Machine-learning estimates, not calculations

Crystal, Theory, Remark, Work of separation W_sep [J/m^2]
Pca21 HfO2(100) on Pnma TlAgTe(100), surrogate r²SCAN+rVV10, -, 0.43
Ni3Si(100) [Pm-3m]/W2C(111) [Pbcn], surrogate r²SCAN+rVV10, -, 5.1
AlO2H(100) [Pnma]/NaBr(110) [Fm-3m], surrogate r²SCAN+rVV10, -, 0.36
Pt(001) on β-NaFeO2-structured LiGaO2(010), surrogate r²SCAN+rVV10, this method failed a lab check: a work of adhesion's change between two substrates, 1.69
MoSi2(001) [I4/mmm]/NaCl(100) [Fm-3m], surrogate r²SCAN+rVV10, this method failed a lab check: work of separation, 0.36
P-6m2 MoP(10-10) on I4/mcm Fe2B(001), surrogate r²SCAN+rVV10, -, 4.74
TiB2(0001) [P6/mmm]/WB(001) [I41/amd], surrogate r²SCAN+rVV10, -, 5.89
KNbO3(010) [Amm2]/Sb2S3(100) [Pnma], surrogate r²SCAN+rVV10, -, 0.47
P63/m Ti3Se4(10-10) on P63/mmc NiSb(0001), surrogate r²SCAN+rVV10, -, 2.07
SrWO4(001) [I41/a]/SrTiN2(001) [P4/nmm], surrogate r²SCAN+rVV10, -, 0.84
Fm-3m Au(100) on F-43m LuNiSb(100), surrogate r²SCAN+rVV10, this method failed a lab check: work of separation, 2.38
P-4m2 InGaSb2(100) [zincblende (110)] on Fm-3m SrS(100), surrogate r²SCAN+rVV10, -, 0.46
Co(0001) [P63/mmc]/NdMg2(110) [Fd-3m], surrogate r²SCAN+rVV10, -, 2.96
Im-3m Mo(110) on R-3m CaGa2As2(11-20), surrogate r²SCAN+rVV10, this method failed a lab check: work of separation, 2.61
Fm-3m Rh(110) on Pnma GdScO3(001), surrogate r²SCAN+rVV10, this method failed a lab check: work of separation, 2.22
ErMg(111) [Pm-3m]/ScNiBi(110) [F-43m], surrogate r²SCAN+rVV10, this method failed a lab check: work of separation, 2.21
WSi2(101) [I4/mmm]/GaF3(0001) [R-3c], surrogate r²SCAN+rVV10, this method failed a lab check: work of separation, 1.75
NbIr3(110) [Pm-3m]/HfGe2(001) [Cmcm], surrogate r²SCAN+rVV10, -, 4.24
Mo2C(101) [Pbcn]/Pt(110) [Fm-3m], surrogate r²SCAN+rVV10, -, 5.03
P42/mnm TiO2(110) on C2/c Ta2O5(100), surrogate r²SCAN+rVV10, -, 0.99
Zr2Ni(110) [I4/mcm]/SrGeTeO6(0001) [P312], surrogate r²SCAN+rVV10, this method failed a lab check: work of separation, 3.25
La(111) on FeB-structured TiSi(210), surrogate r²SCAN+rVV10, "this method has passed no lab check, and failed one on pairs that react", 2.33
V(111) [Im-3m]/Sr(10-10) [P63/mmc], surrogate r²SCAN+rVV10, -, 2.08
AuSn(10-10) [P63/mmc]/CoPt(001) [P4/mmm], surrogate r²SCAN+rVV10, -, 2.73